These calculated values have been blurred a little, so none is exact.

Within the approximate DFT-r2SCAN approximation, the E_bind for (Fe(Ga)-Gaᵢ)•• formed from Fe(Ga)× + Gaᵢ•• (energy cost of separating the pair) for Fe on Ga's site next to interstitial Ga in wurtzite GaN (P63mc) (remark: Fe_Ga–Ga_i(+2) has rearranged away from the named sites) takes the value 3.0 eV.
For reference, the approximate DFT-HSE06 E_bind for (N(O)-Hᵢ)•• formed from N(O)• + Hᵢ• (energy cost of separating the pair) for the H-N pair (Hᵢ–N(O)) in alpha-alumina (R-3c, #167) is about 0.3 eV.
Using approximate DFT-r2SCAN, we find that the E_bind for (F(S)-O(S))× formed from F(S)× + O(S)× (energy cost of separating the pair) for the O-F pair (O(S)–F(S)) in 2H-molybdenum disulfide (P6₃/mmc, #194) is 0.2 eV.
System: Na on Sr's site next to Na on Sr's site in tetragonal SrTiO3 (I4/mcm) (remark: sensitive to the host's soft mode; the perfect host can distort, which the reference lacks); functional: approximate DFT-HSE06; E_bind for EF at midgap (energy cost of separating the pair): about 0.10 eV.
Approximate DFT-HSE06 | the Mg-Fe pair (Mg(Ga)–Fe(Ga)) in beta-gallium oxide | E_bind for (Fe(Ga)-Mg(Ga))′ formed from Fe(Ga)× + Mg(Ga)′ (energy cost of separating the pair) | 0.17 eV
Estimated E_bind for EF at midgap (energy cost of separating the pair) for the In-C pair (In(Hf)–C(O)) in m-hafnium oxide (remark: the host may rearrange around C_O–In_Hf(+2)) (approximate DFT-HSE06): about 1.09 eV.
The E_bind for (Hf(Al)-Zr(Al))• formed from Hf(Al)• + Zr(Al)× (energy cost of separating the pair) that approximate DFT-HSE06 assigns to the Zr-Hf pair (Zr(Al)–Hf(Al)) in corundum (alumina) is about 0.88 eV.
Estimated E_bind for (N(O)-Hᵢ)••• formed from N(O)•• + Hᵢ• (energy cost of separating the pair) for the H-N pair (Hᵢ–N(O)) in β-gallium oxide (C2/m, #12) (approximate DFT-HSE06): -0.88 eV.
The E_bind for (Sc(Al)-Ti(Al))• formed from Sc(Al)× + Ti(Al)• (energy cost of separating the pair) for the Ti-Sc pair (Ti(Al)–Sc(Al)) in wurtzite aluminum nitride (P6₃mc, #186), according to approximate DFT-HSE06, is about 0.01 eV.
The entry for Sc on Al's site next to interstitial N in wurtzite AlN (P63mc) records the approximate DFT-HSE06 E_bind for (Sc(Al)-Nᵢ)• formed from Sc(Al)× + Nᵢ• (energy cost of separating the pair) as about -0.3 eV.
